# Properties predicted by machine learning for possibly hypothetical materials

ML-r2SCAN+rVV10 gives FeSi4 [I4/m] a cohesive energy Ec of 4.80 eV per atom.
ML-DFT-r2SCAN predicts that BeNi47Mn16 [I4/mmm, no. 139] has a cohesive energy Ec of 4.49 eV per atom.
ML-DFT-r2SCAN gives Sr7NpAg28Pd22 [I-42m] a cohesive energy Ec of 3.48 eV per atom.
ML-DFT-r2SCAN predicts that Lu5RhPt9 [I4mm] has a cohesive energy Ec of 6.37 eV per atom.
ML-DFT-r2SCAN gives GaCr8Ta3 [P3m1, no. 156] a cohesive energy Ec of 4.45 eV per atom.
ML-DFT-r2SCAN predicts that BaIrO4 [Pm] has a cohesive energy Ec of 5.03 eV per atom.
ML-DFT-r2SCAN gives Sc8PSe3S4 [R-3m, no. 166] a cohesive energy Ec of 5.42 eV per atom.
ML-r2SCAN+rVV10 predicts that Cs4PoCl2 [I4_1/amd, no. 141] has a cohesive energy Ec of 2.92 eV per atom.
ML-DFT-r2SCAN gives PtIrCoTa [Pmmm, no. 47] a cohesive energy Ec of 6.97 eV per atom.
ML-r2SCAN+rVV10 gives La2BrF5 [P4_12_12, no. 92] a cohesive energy Ec of 5.92 eV per atom.
ML-r2SCAN+rVV10 predicts that W2Os2Mg3Rb7O12F9 [P4/nmm, no. 129] has a cohesive energy Ec of 5.17 eV per atom.
ML-DFT-r2SCAN gives RbPbVO4 [P21/m] a cohesive energy Ec of 4.94 eV per atom.